Machine-learning estimates, not calculations

- B2 ErMg(100)/rhombohedral PtTe(0001) stack: surrogate r2SCAN+rVV10 work of separation W_sep 2.68 J/m^2
- P6322 Ni3N(0001) on I4/mmm MoSi2(110): surrogate r2SCAN+rVV10 work of separation W_sep 4.78 J/m^2